Surrogate-model predictions

According to ML-predicted r2SCAN+rVV10, Pm-3m NbRh3(100) on Pm-3n Mo3Si(100) has a W$_{sep}$ of 4.71 J m⁻².

According to ML-predicted r2SCAN+rVV10, nickel monoaluminide (110) on PdGa(100) has a W$_{sep}$ of 2.74 J m⁻².